Read every value below as a machine-learned estimate of what the stated method would give, not as a calculation or measurement. Some random noise has been added.

The value we adopt for the ML-estimated r2SCAN meta-GGA dopant segregation energy (best interface site relative to the semiconductor interior, negative if the interface is preferred) of interstitial Ag at the buried interface of ScSb-covered Si (001) (remark: an idealized interface) is -1.93 eV.
The ML-estimated HSE06 hybrid DFT data give the binding energy (positive if they attract) (between neutral defects) for F on the S site next to C on the S site in zinc blende ZnS (F4̄3m) as 2.8 eV.
Density functional theory with ML-estimated HSE06 hybrid DFT puts the E_bind for neutral pair from neutral constituents (> 0 is attractive) for Ni on Si's site next to interstitial Zn in zinc-blende SiGe (F-43m, an ordered alloy) at 1.9 eV.
Based on ML-estimated HSE06 hybrid DFT, the trapping energy (energy released when the neutral cluster binds one more neutral interstitial) for an extra H atom between lattice sites held at a complex of one vacancy and two Se on adjoining lattice sites in diamond-cubic Ge (Fd-3m) is estimated at 2.22 eV.
ML-estimated r2SCAN meta-GGA puts the segregation energy per dopant atom for substitutional Si where Yb3Ge5 meets Ge (001) (remark: an idealized interface) at -0.18 eV.
This section concerns Cr_Ge–Co_Si in zinc blende SiGe (compositionally ordered alloy), whose pairing energy for neutral defects (> 0 is attractive) in ML-estimated HSE06 hybrid DFT is 1.88 eV.
